Machine-learning estimates, not calculations

With ML-HSE06, we obtain for a Co_i interstitial beside Y replacing a La atom in rhombohedral LaAlO3 (space group R-3c) a fixed-charge binding energy (q = -1) of 0.25 eV.

With estimated HSE06, we obtain for Nb on B's site next to interstitial N in zinc-blende BAs (remark: shallow levels aren't counted) a location of ε(0/-1) above the valence band edge of 1.6 eV.

With estimated HSE06, we obtain for a nearest-neighbor pair of Cu at a C site and Cl on the C site in 4H-SiC (space group P63mc) (remark: shallow levels aren't counted) a thermodynamic charge transition level (-1/-2) from the valence band of 2.98 eV.

Calculations on Al at an In site next to interstitial Cl in bixbyite In2O3 with surrogate HSE06 yield a binding energy (positive if they attract) (Fermi level at mid-gap) of 0.48 eV.

Calculations on a complex of substitutional Al on the Zr site and Sn on the Zr sublattice at nearest-neighbour separation in monoclinic ZrO2 with ML-predicted HSE06 yield a neutral complex dissociation energy of 0.18 eV.

With surrogate r2SCAN, we obtain for As on O moving with a neighbouring V_O, q = +3 in HfO2 (monoclinic) an activation energy for migration of 2.75 eV.

Calculations on Ta on the Al sublattice directly beside Zr at a site normally held by Al in α-Al2O3 with estimated HSE06 (remark: shallow levels aren't counted) yield a ε(-1/-2) above the valence band maximum of 7.32 eV.

With surrogate HSE06, we obtain for the Al_Zn substitutional defect and one P atom in place of a host Zn atom on neighbouring sites in crystalline InGaZnO4, with Ga and Zn ordered in rows a binding energy (positive if they attract) (Al_Zn(+1) + P_Zn(+3) → Al_Zn–P_Zn(+4)) of -0.82 eV.

Calculations on the 1NN complex of Li substituting for B with H at an interstitial site in hexagonal BN with ML-estimated HSE06 yield a binding energy (attraction positive) for Li_B(-1) + H_i(+1) → Li_B–H_i(0) of 3.68 eV.

Calculations on Mg on the Ga site next to a Sb atom occupying a Ga site in monoclinic Ga2O3 with estimated HSE06 yield a stabilization energy of the pair in Mg_Ga(-1) + Sb_Ga(0) → Mg_Ga–Sb_Ga(-1) of 0.1 eV.

With estimated r2SCAN, we obtain for substitutional Te on the O sublattice diffusing with a O vacancy carrying total charge +2 in HfSiO4 (zircon-type) a migration enthalpy of 3.54 eV.

Calculations on the first-neighbour pair formed by an interstitial Cr atom and a single Ni interstitial in c-Si with ML-predicted HSE06 yield a charge-conserving binding energy for Cr_i(0) + Ni_i(0) → Cr_i–Ni_i(0) of 0.3 eV.

Calculations on interstitial N and a single F atom replacing O on neighbouring sites in HfZrO4 (space group Pc) (an ordered alloy) with estimated HSE06 (remark: shallow levels aren't counted) yield a thermodynamic +4/+3 level above the valence band of 1.1 eV.

With ML-HSE06, we obtain for a complex of a C interstitial and interstitial Mn in cubic GaP a binding energy associated with C_i(-1) + Mn_i(0) → C_i–Mn_i(-1) of 1.88 eV.

Calculations on the Na_In substitutional defect next to one K atom in place of a host In atom in zinc-blende InP (space group F-43m) with surrogate HSE06 yield a binding energy (positive if they attract) (K_In(0) + Na_In(-2) → K_In–Na_In(-2)) of 0.46 eV.

With ML-estimated HSE06, we obtain for the 1NN complex of substitutional Te on the O site with the O_i defect in hexagonal La2O3 (space group P-3m1) a E_B (neutral) of 1.27 eV.